Estimates, from a fitted model

Columns: ML-estimated energy gap [electron volts]; ML-estimated point of fusion [K]; ML-estimated atomic volume [Å³]
In0.91Ga0.09P: 1.47 1259 24.9
La1.23Ti0.77O2.28N0.66: 2.51 2100 13.33
Cs2Al3AgSe6: 2.85 1109 30.9
CsEuV0.12P3.88O12 (P21/c, monoclinic): 3.04 1177 14.47
Ga2Se0.2Te2.8 (F-43m, cubic): 1.09 1053 30.6
Ca0.95Cu0.05O: 3.97 2580 13.71
Hg2 Mg1 Te4 Zn1: 1.00 1061 31.7
As1 Ca1 O1: 1.47 1558 18.61
Hf0.99Zr0.01NF: 3.33 2192 12.12
Al8 Eu3 S15: 2.89 1555 22.4
Li2Hg3Si2O8: 3.58 1126 12.50
Al4 Mg1 Sb4 Te1 (R3m, rhombohedral): 1.75 1303 29.5
Ga1 Ge1 O6 Sb1: 4.12 1586 10.34
Na0.95Rb0.05O2: 1.89 644 14.26
Tl2Ag0.1Au3.9S3: 1.68 784 23.4
Cr3 K3 S20 Sn7: 1.56 1156 24.1